These calculated values have been blurred a little, so none is exact.

In the case of Be_Ge or Be_Si at the Si0.5Ge0.5/Ge(001) heterointerface (sheet concentration of 1.55×10¹⁴ atoms/cm²) (remark: the alloy is an ordered stand-in), the E(solute at interface) − E(solute in bulk Si0.5Ge0.5) from approximate DFT-r2SCAN is -0.44 eV.
We consider interstitial Ta diffusion in B1 N1 (#194, hexagonal, +2 charge state, unpaired electrons: 3), for which the approximate DFT-HSE06 migration energy barrier Em parallel to the (0 0 1) plane is about 2.39 eV.
The short answer is that the approximate r²SCAN+rVV10 with HSE06 band edges electron Schottky barrier for the hexagonal La (0001)/trigonal Si3N4 (10-10) contact (remark: this method failed a lab check: a barrier's change between two metals on one substrate) is 3.41 eV.
With approximate HSE06 + SOC, the conduction band offset (Al0.4375Ga0.5625N relative to In0.0625Ga0.9375N) for the interface of InxGa1−xN (x = 0.0625) with AlxGa1−xN (x = 0.4375), (0001) orientation, at the in-plane lattice constant of GaN is about 0.3 eV.
Using approximate DFT-HSE06, we find that the double acceptor level (−/2−) below Ec for La on Zr's site next to Y on Zr's site in ZrSiO4 (I41/amd) is 5.7 eV.
For the vacancy–Si complex (v(C)–Si(C)) in 4H-SiC (remark: Si_C–v_C(-2) can rearrange into a lower defect; Si_C–v_C can rearrange into a lower defect), the approximate DFT-HSE06 double acceptor level (−/2−) above Ev is 2.88 eV.
The approximate r²SCAN+rVV10 with HSE06 band edges prediction for the valence band offset (InSe relative to GaGeTe) of a vertical GaGeTe/InSe heterostructure of monolayers (remark: this method failed a lab check: barrier for holes) is about -0.70 eV.
When Pd in Rh at 450 K is treated with approximate DFT-r2SCAN, the E_seg at the most stable site is about -0.64 eV.
According to approximate DFT-r2SCAN, the conduction band offset (Ge relative to Si0.25Ge0.75) for the interface of Ge on Si0.25Ge0.75(001) (remark: the alloy is an ordered stand-in) equals 0.04 eV.
According to approximate r²SCAN with HSE06 band edges, the hole Schottky barrier for the Nb5Si3/Si (111) contact, with Ba segregated at the interface (remark: this method failed its lab check) equals 0.8 eV.
If approximate DFT-r2SCAN is used for Al incorporated on the Ga sublattice at the InAs-on-GaSb(001) interface (sheet concentration of 1.33×10¹⁴ atoms/cm²), the resulting E(solute at interface) − E(solute in bulk GaSb) is about 0.01 eV.
For reference, the approximate DFT-HSE06 double donor level (2+/+) below Ec for the Si–Al complex (Si(Hf)–Al(Hf)) in monoclinic HfO2 (remark: the host may rearrange around Al_Hf–Si_Hf(+1); the host may rearrange around Al_Hf–Si_Hf(+2)) is about 5.0 eV.
Approximate DFT-r2SCAN puts the work of separation W_sep without relaxation for a-Al2O3 with a crystalline W3ZrC4 overlayer, with 4.5 interfacial O atoms per nm² (remark: a learned potential made the glass) at about 1.77 J m⁻².
